# A fitted model's guesses for known or invented materials (not first-principles results)

We ran ML-HSEsol on Lu2Se2S (Immm) (remark: without LO-TO splitting) and found that its highest Γ-point phonon frequency is 268 cm-1. We ran ML-DFT-HSE06 on Ca2 Mn1 O6 Sb1 (P-1, No. 2) (remark: without LO-TO splitting) and found that its highest Γ-point phonon frequency is 754 cm-1. We ran ML-r2SCANh on Ni3 O4 Zn1 (Pm-3m, No. 221) (remark: without LO-TO splitting) and found that its highest Γ-point phonon frequency is 500 cm-1. We ran ML-HSEsol on Sr2La2Bi3 (R-3m) (remark: without LO-TO splitting) and found that its highest Γ-point phonon frequency is 130 cm-1. When SrTa2O8 (R-3) is calculated with ML-DFT-r2SCAN (remark: without LO-TO splitting), the highest Γ-point phonon frequency is 1034 cm-1. When Al1 F8 Fe1 Y1 (P21/c, No. 14) is calculated with ML-r2SCAN+U+rVV10 (remark: without LO-TO splitting), the highest Γ-point phonon frequency is 681 cm-1. When K1 La3 Rb2 Se3 Te3 (R3m, No. 160) is calculated with ML-r2SCAN+rVV10 (remark: without LO-TO splitting), the highest Γ-point phonon frequency is 169 cm-1. When Cu1 F6 Pd1 Rb2 (Pbam, No. 55) is calculated with ML-r2SCAN+U (remark: without LO-TO splitting), the highest Γ-point phonon frequency is 537 cm-1. When Co1 Hf2 S8 Sc2 (C2/m, No. 12) is calculated with ML-DFT-r2SCAN (remark: without LO-TO splitting), the highest Γ-point phonon frequency is 358 cm-1. We ran ML-DFT-r2SCAN on alpha-niobium oxide phosphate (remark: without LO-TO splitting) and found that its highest Γ-point phonon frequency is 1146 cm-1. When Ba2 N2 O2 W1 (C2/m, No. 12) is calculated with ML-r2SCANh (remark: without LO-TO splitting), the highest Γ-point phonon frequency is 1008 cm-1. When SrGd2Se4 (Pnma) is calculated with ML-DFT-PBEsol (remark: without LO-TO splitting), the highest Γ-point phonon frequency is 205 cm-1. When Ir2 Sc5 Te8 Ti5 (R3, No. 146) is calculated with ML-DFT-r2SCAN (remark: without LO-TO splitting), the highest Γ-point phonon frequency is 281 cm-1. When H3C3Br3O2 (P-3) is calculated with ML-r2SCAN+rVV10 (remark: without LO-TO splitting), the highest Γ-point phonon frequency is 3294 cm-1. When Nd1 O5 Rb5 Sr1 (P-1, No. 2) is calculated with ML-DFT-r2SCAN (remark: without LO-TO splitting), the highest Γ-point phonon frequency is 489 cm-1. We ran ML-r2SCAN+U on Li2MnF5 (C2/c) (remark: without LO-TO splitting) and found that its highest Γ-point phonon frequency is 624 cm-1. We ran ML-r2SCAN+rVV10 on S2 Sb2 Se1 (R3m, No. 160) (remark: without LO-TO splitting) and found that its highest Γ-point phonon frequency is 277 cm-1. We ran ML-DFT-r2SCAN on PbTiO3 (P4mm) (remark: without LO-TO splitting) and found that its highest Γ-point phonon frequency is 736 cm-1. We ran ML-DFT-r2SCAN on F13 Sb4 Tl1 (Cmce, No. 64) (remark: without LO-TO splitting) and found that its highest Γ-point phonon frequency is 592 cm-1. When As2 Be2 Mg1 (P-3m1, No. 164) is calculated with ML-r2SCAN+rVV10 (remark: without LO-TO splitting), the highest Γ-point phonon frequency is 486 cm-1. When Ca1 Mn1 O4 Sn1 (Pmc21, No. 26) is calculated with ML-r2SCAN+U (remark: without LO-TO splitting), the highest Γ-point phonon frequency is 654 cm-1. When C4 K3 N4 O2 Tc1 (P-1, No. 2) is calculated with ML-DFT-r2SCAN (remark: without LO-TO splitting), the highest Γ-point phonon frequency is 2214 cm-1. When Ac3 Ag1 S5 (C2/m, No. 12) is calculated with ML-DFT-r2SCAN (remark: without LO-TO splitting), the highest Γ-point phonon frequency is 313 cm-1. We ran ML-r2SCANh on Ca3 O7 Pb2 (Cmc21, No. 36) (remark: without LO-TO splitting) and found that its highest Γ-point phonon frequency is 626 cm-1. When Ag1 La1 Sr1 Te3 (P21/m, No. 11) is calculated with ML-r2SCAN+rVV10 (remark: without LO-TO splitting), the highest Γ-point phonon frequency is 152 cm-1. We ran ML-DFT-r2SCAN on Li10 Ni4 O9 (P42/nmc, No. 137) (remark: without LO-TO splitting) and found that its highest Γ-point phonon frequency is 715 cm-1. When Ac1 Ga1 Pt1 (P-62m, No. 189) is calculated with ML-DFT-r2SCAN (remark: without LO-TO splitting), the highest Γ-point phonon frequency is 167 cm-1. When Cd4Co12Ge4Sb6P9 (P4mm) is calculated with ML-r2SCAN+rVV10 (remark: without LO-TO splitting), the highest Γ-point phonon frequency is 429 cm-1. We ran ML-DFT-r2SCAN on NiV2O6 (P-1) (remark: without LO-TO splitting) and found that its highest Γ-point phonon frequency is 947 cm-1. We ran ML-HSEsol on thulium(III) phosphate (I41/amd, No. 141) (remark: without LO-TO splitting) and found that its highest Γ-point phonon frequency is 1090 cm-1. We ran ML-DFT-HSE06 on Ca2 Ga3 Hf1 La1 O14 Si2 (C2, No. 5) (remark: without LO-TO splitting) and found that its highest Γ-point phonon frequency is 1000 cm-1. We ran ML-DFT-r2SCAN on natisite-type Li2TiGeO5 (remark: without LO-TO splitting) and found that its highest Γ-point phonon frequency is 905 cm-1.